Approximate values from a learned model for real and hypothetical materials

formula  symmetry  method  result
Rh$_2$O$_2$Te$_5$  Imma  ML-r2SCAN+rVV10  cell volume per atom 22.7 Å^3/atom
LaRhSb  Pnma  ML-r²SCAN  reflectance (λ = 633 nm) 41.4 %
Y$_3$Mg$_2$Ru$_2$  Cmmm  ML-r²SCAN  density of states at the Fermi level 0.566 per eV per atom
VGa$_4$AuO$_9$  P$\bar{4}$m2  ML-r²SCAN  largest sphere-integrated spin magnetic moment 0.78 μ_B
MgVS$_4$  C2/m  ML-r2SCAN+rVV10  daylight transmittance of a 10 nm film 49.1 %
tetragonal InGaSb$_2$(100) [zincblende (110)]/hexagonal cadmium selenide (11$\bar{2}$0)  -  ML-r2SCAN+rVV10  interface dipole potential step ΔV -0.35 eV
Mg$_2$Ca$_2$BiAsO  Ia$\bar{3}$  ML-r2SCAN+rVV10 and r2SCAN  average longitudinal optical (LO) phonon energy 33.8 meV
Zr$_2$TaFe$_3$  P4/mmm  ML-r²SCAN  largest sphere-integrated spin magnetic moment 1.48 μ_B
Sr$_4$TiIrO$_8$  Cmmm  ML-r²SCAN  largest sphere-integrated spin magnetic moment 0.45 μ_B
Li$_2$Sb$_4$O$_{11}$  P2$_1$  ML-r2SCAN shifted to the HSE06 gap  zero-frequency electronic birefringence Δn(0) 0.031
NaCeAs$_2$P$_2$O$_{12}$  P$\bar{1}$  ML-r2SCAN+U  Debye velocity 3.40 km s⁻¹
ZnCdTeS  P2$_1$/c  ML-r2SCAN+rVV10  transverse speed of sound 1.87 km s⁻¹